Surrogate-model predictions

ML-r2SCAN+rVV10 run on Fm-3m Ag(100) on Pm-3m PrCd(111) finished: separation work = 1.9 J/m²
ML-r2SCAN+rVV10 run on P63/mmc Sc2O2S(0001) on Pnma GeS(100) finished: separation work = 0.4 J/m²
ML-r2SCAN+rVV10 run on film of Fm-3m Rb2Se(110) on Pm-3m BaSnO3(110) finished: separation work = 0.9 J/m²
ML-r2SCAN+rVV10 run on film of F-43m BP(111)A on P6_3mc GaN(0001)B finished: separation work = 5.2 J/m²
ML-r2SCAN+rVV10 run on Fm-3m Pd(100) on P63/mmc ScTe(10-10) finished: separation work = 2.1 J/m²
ML-r2SCAN+rVV10 run on film of F-43m GaN(110) on Pnma LaGaO3(100) finished: separation work = 2.4 J/m²
ML-r2SCAN+rVV10 run on film of P-6m2 MoC(10-10) on P4mm BaTiO3(210) (remark: this method failed a lab check: work of separation) finished: separation work = 1.6 J/m²
ML-r2SCAN+rVV10 run on P6/mmm ThNi2(10-10) on P4/mmm Ba2Nb5O9(001) finished: separation work = 1.8 J/m²